Formula; Method; Schottky barrier height for electrons [eV]
CoAl (110)/GeO₂ (0001) (quartz type) interface; ML-r2SCAN+rVV10 with HSE06 band edges; 0.66
Pd (111)/A-type sesquioxide-type La₂O₃ (0001) interface; ML-r2SCAN+rVV10 with HSE06 band edges; 2.92
Bi (0001)/Hf-terminated orthorhombic perovskite-type SrHfO₃ (010) interface; ML-r2SCAN+rVV10 with HSE06 band edges; 3.12
W(110) on LaInO3(001) (orthorhombic perovskite structure); ML-r2SCAN+rVV10 with HSE06 band edges; 0.89
Na(110) on Ca-ended CaSnO3(010) (orthorhombic perovskite structure); ML-r2SCAN+rVV10 with HSE06 band edges; 0.20
Cu₃Au (111)/Sn-terminated orthorhombic perovskite-type SrSnO₃ (010) interface; ML-r2SCAN+rVV10 with HSE06 band edges; 1.11
Pb (111)/Si₃N₄ (101̄0) (β-silicon nitride type) interface; ML-r2SCAN+rVV10 with HSE06 band edges; 3.60
Cu3Au(111) on Y2O3(110) (bixbyite structure); ML-r2SCAN+rVV10 with HSE06 band edges; 2.62